Surrogate-model predictions (not first-principles results).

ML-DFT-HSE06 gives LaAuO2 [R-3m, no. 166] a predicted minimum vertical gap between the valence and conduction bands of 3.77 eV.
ML-DFT-r2SCAN gives Ta2V3Sb2 [C2/m] (remark: probably metallic, and in good metals electrons carry most of the heat) a minimal lattice thermal conductivity (k_min) of 0.782 W m⁻¹ K⁻¹.
ML-DFT-r2SCAN predicts that Ca7Zn7Co2Ge8 [P2_1/m, no. 11] has an imaginary part of the dielectric function at 633 nm of 19.4.
ML-DFT-r2SCAN predicts that RhSnMg2 [P-3m1, no. 164] has a T_vis of a 10 nm film of 34.4 %.